Estimates, from a fitted model

Table. ML-estimated bandgap [electron-volts].
In1.92Al0.08AgS3.5: 2.0
Bi2Pb2O7: 1.8
Mg0.6Zn0.4O: 5.3
YZn3P3: 0.8
KAsPbS4: 2.0
ZnAl0.48Ga1.52O4: 4.9
Sr1.7Ba0.3CoH6O6: 3.3
Sb0.6Bi0.4SBr: 2.0
AgIn0.97Sn0.03O2: 2.9
Bi3AlTeO9: 3.0
CsCd4In5O12: 2.5
Eu1.8Zn1.2Se4: 1.5
Ge0.2O0.1Mg0.8Se0.9: 2.6
Gd2Ti0.95Fe0.05ZnO6: 3.2
LuTeBr: 2.3
SrAg2Te4Si: 1.1
Rb2As3CuSe6: 1.4
Li6PrMnAsO4: 2.4
Ag3WIO4: 2.6
Bi1.36Sb0.64Te2S: 0.30
Li3NbS4: 3.1
LaReO3: 0.13
Sr3Ca4Zn5Sb8: 0.33
K6Ta3.26Nb0.74S22: 2.0
Cu2Sn0.8Si0.2S3: 1.3
Ag0.96Cu0.04Cl: 3.1
Cu0.4074Li0.0126Bi2Se3: 0.63
Ca3Mn5Si9O26 (C2/c, No. 15): 5.5
Sc0.9Bi0.1AlTe3 (Ama2, No. 40): 0.9
RbSe: 1.9
K2Ga2Te5: 1.3
Ce15Ga8N25: 2.6